Estimated by a model fitted to DFT

TiO<sub>2</sub>(110) (P4<sub>2</sub>/mnm) grown on tetragonal Tb<sub>2</sub>O<sub>2</sub>Te(101) by surrogate r²SCAN+rVV10 -> work of separation (WoS) 1.3 J/m^2
hexagonal MgB<sub>2</sub>(0001) grown on hexagonal ScB<sub>2</sub>(0001) by surrogate r²SCAN+rVV10 -> work of separation (WoS) 7.2 J/m^2
cubic Laves phase NdMg<sub>2</sub>(111) grown on hexagonal Ti<sub>2</sub>GaC(0001) by surrogate r²SCAN+rVV10 -> work of separation (WoS) 2.9 J/m^2
Pm-3m ScPt(110) on Fmmm Rb2P3(001) by surrogate r²SCAN+rVV10 (remark: this method failed a lab check: work of separation) -> work of separation (WoS) 0.4 J/m^2